Estimates from a network trained on simulations (not first-principles results):

- SnCu$_{2}$Na$_{2}$S$_{4}$ (11$\bar{1}$) surface in C2/m: ML-r²SCAN surface energy σ 0.3 J/m²
- Li2 O6 Pa1 W1(1-10) surface in P-1: ML-r²SCAN surface energy σ 0.8 J/m²
- cubic gadolinium oxide (111) surface: ML-r2SCAN+U surface energy σ 1.0 J/m²
- Ga$_{2}$MgGeP$_{4}$ (121) surface in Pmn2$_{1}$: ML-r²SCAN surface energy σ 0.8 J/m²
- K$_{2}$CuMn$_{2}$S$_{4}$H (221) surface in Cm: ML-r²SCAN surface energy σ 0.4 J/m²
- Ag$_{2}$Ti$_{3}$Ge$_{3}$ (10$\bar{1}$) surface in P2$_{1}$/m: ML-r²SCAN surface energy σ 1.2 J/m²
- GaTiMn2 in P4/mmm, (001) surface: ML-r²SCAN surface energy σ 1.7 J/m²
- ordered Zr$_{0.125}$Hf$_{0.875}$O$_{2}$ (1$\bar{1}$0) surface in P1: ML-r²SCAN surface energy σ 1.5 J/m²
- Sn$_{2}$Sb (01$\bar{1}$5) surface in R$\bar{3}$m: ML-r²SCAN surface energy σ 0.5 J/m²
- Mo$_{2}$Ti$_{6}$N$_{9}$ (011) surface in Imm2: ML-r²SCAN surface energy σ 1.7 J/m²
- Mg2Ga4Si5O18 in Cccm, (111) surface: ML-r²SCAN surface energy σ 1.4 J/m²
- Cu2CdSiTe4 in I-42m, (101) surface: ML-r²SCAN surface energy σ 0.4 J/m²